{"compound": "MgSn₂O₅", "space_group": "Cmcm", "method": "ML-DFT (r2SCAN)", "electron polaron stabilization energy [meV]": 100}
{"compound": "La3IrHf3Sn2", "space_group": "P-62m", "method": "ML-DFT (r2SCAN)", "reflectance at the local minimum of the reflection spectrum [%]": 43.3}